At the ML-r²SCAN shifted to the HSE06 gap level, Cd$_2$NpO$_6$Ta (space group C2/m, #12) shows an E$_{onset}$ (direct absorption, α = 10/μm) of 2.67 eV.